{"formula": "TiAl(101) on Ga2O3(01−12) (corundum structure)", "xc": "ML-r²SCAN+rVV10 with HSE06 band edges", "n-type Schottky barrier [eV]": 0.51}
{"formula": "rhombohedral Cl14K4Rb3SbTl4", "sg": "R3, rhombohedral", "xc": "ML-HSE06", "predicted E_gap [eV]": 3.81}
{"formula": "In0.0625Ga0.9375As0.6875P0.3125/In0.3125Al0.5Ga0.1875P heterojunction, coherently strained to (001)-oriented GaAs", "xc": "ML-HSE06 with spin–orbit coupling", "remark": "this method failed a lab check", "valence-band edge of In0.0625Ga0.9375As0.6875P0.3125 above that of In0.3125Al0.5Ga0.1875P [eV]": 0.60}
{"formula": "monoclinic intermetallic NaZrSc5Co4", "sg": "Cm, monoclinic", "xc": "ML-r2SCAN", "predicted E_gap [eV]": 0.00}
{"formula": "Ti15.6Si11.1La8O65.3 glass", "xc": "an ML model of a learned potential", "density [g/cm3]": 4.22}
{"formula": "(11-1) monoclinic K6O13STl4 surface", "sg": "Cm, monoclinic", "xc": "ML-r2SCAN", "surface energy σ [J/m²]": 0.31}
{"formula": "monoclinic intermetallic K4CdZnSn2", "sg": "C2/m, monoclinic", "xc": "ML-r2SCAN", "hole effective mass [m_e]": 1.00}
{"formula": "Li2HoScTe4", "sg": "P2/m", "case": "(001) surface", "xc": "ML-r2SCAN", "surface energy σ [J/m²]": 0.34}
{"formula": "(100) monoclinic Ba3Cd4Hf8O24Sr surface", "sg": "C2/m, monoclinic", "case": "from the bulk band edges", "xc": "ML-r2SCAN", "ionisation energy [eV]": 5.36}
{"formula": "rhombohedral S2Sb2Te", "sg": "R-3m, rhombohedral", "xc": "ML-r²SCAN+rVV10", "hole effective mass [m_e]": 0.53}
{"formula": "rhombohedral yttrium hafnium oxide (YHf3O6)", "sg": "R-3c, rhombohedral", "xc": "ML-r2SCAN", "predicted E_gap [eV]": 0.00}
{"formula": "monoclinic tantalum nickel silicide (TaNiSi)", "sg": "P21/m, monoclinic", "case": "(011)-oriented surface", "xc": "ML-r2SCAN", "surface energy σ [J/m²]": 2.70}
{"formula": "GaP0.9375Sb0.0625/Al0.75Ga0.25As on AlP(001)", "xc": "ML-HSE06 with spin–orbit coupling", "remark": "this method failed a lab check", "valence-band edge of GaP0.9375Sb0.0625 above that of Al0.75Ga0.25As [eV]": 0.00}
{"formula": "(31-2) monoclinic Bi2MnNi3O8 surface", "sg": "C2/m, monoclinic", "case": "from the bulk band edges", "xc": "ML-HSE06", "ionisation energy [eV]": 5.85}
{"formula": "cubic NbIr3(100) grown on trigonal Ta2N(10-10)", "xc": "ML-r²SCAN+rVV10", "remark": "this method failed a lab check", "work of interfacial separation [J/m²]": 5.07}
{"formula": "monolayer α-In2Se3 (octahedral In down) on Os(10-10)", "xc": "ML-r²SCAN+rVV10", "work of separation without relaxation [J/m²]": 3.94}
{"formula": "Fe2TiSi", "sg": "Fm-3m", "case": "(100) surface", "xc": "ML-RPBE", "CO adsorption energy (RPBE) [eV]": -2.42}
{"formula": "hexagonal zirconium tantalum sulfide (ZrTa4S8)", "sg": "P63/mmc, hexagonal", "case": "(0001)-oriented surface", "xc": "ML-r2SCAN", "E_vac − EF [eV]": 3.09}
{"formula": "LaScO3/AgNbO3 heterojunction, coherently strained to (001)-oriented LaScO3", "xc": "an ML model of a dielectric-dependent hybrid with spin–orbit coupling", "remark": "this method failed a lab check", "conduction-band edge of AgNbO3 above that of LaScO3 [eV]": -3.10}
{"formula": "hexagonal BaNiO3(10-10) grown on tetragonal ZnCN2(100)", "xc": "ML-r²SCAN+rVV10", "remark": "this method failed a lab check", "work of interfacial separation [J/m²]": 0.77}
{"formula": "Y3FeMo2O11", "sg": "P212121", "xc": "ML-r²SCAN+U", "electron band mass [m_e]": 6.5}
{"formula": "Mo(111)–ML MoS2 interface", "xc": "ML-r²SCAN+rVV10 with HSE06 band edges", "remark": "this method failed a lab check", "n-type Schottky barrier [eV]": 0.72}
{"formula": "Ge/GaAsP (P fraction 0.5625) heterojunction, coherently strained to (001)-oriented GaAs", "xc": "ML-HSE06 with spin–orbit coupling", "remark": "this method failed a lab check", "conduction-band edge of GaAs0.4375P0.5625 above that of Ge [eV]": 0.21}
{"formula": "amorphous Hf0.7Al0.3O1.13N0.48/4H-SiC gate stack", "xc": "ML-r²SCAN with hybrid band edges", "remark": "a learned potential made the glass; this method failed a lab check", "conduction-edge offset (Hf0.7Al0.3O1.13N0.48 relative to 4H-SiC) [eV]": 0.35}